# Values estimated by a neural network for real and hypothetical materials (not simulated directly)

formula & functional & remark & Ec − EF at the interface [eV] \\
\hline
Rh₂Si/β-Ga₂O₃ (100) & ML-r²SCAN with HSE06 band edges & this method failed a lab check & 0.6 \\
Sc₃In/AlN (0001) & ML-r²SCAN with HSE06 band edges & this method failed a lab check & 2.8 \\
NbAu₂/4H-SiC (0001̄) & ML-r²SCAN with HSE06 band edges & this method failed a lab check & 1.5 \\
Zr₃Si₂/4H-SiC (0001) & ML-r²SCAN with HSE06 band edges & this method failed a lab check & 1.0 \\
Ca₂In/AlN (0001) & ML-r²SCAN with HSE06 band edges & this method failed a lab check & 2.4 \\
ZrB₁₂/ZnO (101̄0) & ML-r²SCAN with HSE06 band edges & this method failed a lab check & -0.3 \\
NiSi₂/c-BN (110) & ML-r²SCAN with HSE06 band edges & this method failed a lab check & 2.7 \\
Mo₃Ga/ZnO (0001̄) & ML-r²SCAN with HSE06 band edges & this method failed a lab check & 0.1 \\
ScNi/β-Ga₂O₃ (100) & ML-r²SCAN with HSE06 band edges & this method failed a lab check & 0.0 \\
RhBi2 on SiGe(110) & ML-r²SCAN with HSE06 band edges & this method failed a lab check & 0.8 \\
HfPd₃/Si (100), with Se segregation & ML-r²SCAN with HSE06 band edges & this method failed a lab check & 0.4 \\
BeCu/InGaP₂ (001) & ML-r²SCAN with HSE06 band edges & this method failed a lab check & 0.8 \\
NiZn on 3C-SiC(001) & ML-r²SCAN with HSE06 band edges & this method failed a lab check & 0.6 \\
ErAs/BAs (001) & ML-r²SCAN with HSE06 band edges & this method failed a lab check; 4f levels left out & 1.4 \\
HfAl₃/InGaAs₂ (001) & ML-r²SCAN with HSE06 band edges & this method failed a lab check & -0.2 \\
PdSn₃/AlGaSb₂ (001) & ML-r²SCAN with HSE06 band edges & this method failed a lab check & 0.5 \\
VB2 on AlN(000-1) & ML-r²SCAN with HSE06 band edges & this method failed a lab check & 2.4 \\
Hf5Ga3 on GaN(10-10) & ML-r²SCAN with HSE06 band edges & this method failed a lab check & 0.7 \\
NbAl₃/AlP (001) & ML-r²SCAN with HSE06 band edges & this method failed a lab check & 0.5 \\
TiCu₂Al/α-Ga₂O₃ (0001) & ML-r²SCAN with HSE06 band edges & this method failed a lab check & 0.2 \\
Pt₇Cu/Si (100), with Ge segregation & ML-r²SCAN with HSE06 band edges & this method failed a lab check & 0.7 \\
Ni₃Si/6H-SiC (0001̄) & ML-r²SCAN with HSE06 band edges & this method failed a lab check & 1.0 \\
Y₂Au/Si (110), with Se segregation & ML-r²SCAN with HSE06 band edges & this method failed a lab check & 0.3 \\
Mo₃Si/3C-SiC (100) & ML-r²SCAN with HSE06 band edges & this method failed a lab check & 0.5 \\